* V2Al3NbO12 (I-4): ML-DFT (r2SCAN) maximum effective transverse piezoelectric coefficient e31,f 0.45 C/m2
* Sr21FeSnC18N39 (C2): ML-DFT (r2SCAN) estimated hydrostatic deformation potential of the lowest direct gap (dE/d ln V) 0.02 eV
* CrVScS4 (P-1): ML-r²SCAN+rVV10 highest spin moment in any atom-centred sphere 2.68 Bohr magnetons
* amorphous Bi-Y-O (cation ratio Bi:Y = 84:16): ML-r²SCAN with HSE06's shift (remark: a learned potential made the glass; this method failed a lab check) optical constant n at 633 nm 2.315
* NiCoCr4Hf2O12 (P-1): ML-r²SCAN+U volume scaling exponent of the magnetic moment 0.24
* Al2BiSmSe2O12 (P2): ML-DFT (r2SCAN) volume 10.9 Å^3/atom
* Hf6O13H2 (C2/m): ML-DFT (r2SCAN) maximum phonon frequency 3611 1/cm
* rubidium beryllium borate fluoride (R32): ML-DFT (r2SCAN) κ_min 1.37 W/m-K
* TlI2Cl5 (P-1): ML-r²SCAN+rVV10 elastic modulus (E) 14.7 GPa
* Ga5ZnP6 (Cm): ML-DFT (r2SCAN) g(EF) 0.252 per eV per atom
* orthorhombic Sr2PdO3(001)/cubic CaS(100) stack: ML-r²SCAN+rVV10 shortest film–substrate distance 2.41 angstrom
* strontium dioxide (Pnma): ML-DFT (r2SCAN) specific heat cv at 298 K 0.528 J g⁻¹ K⁻¹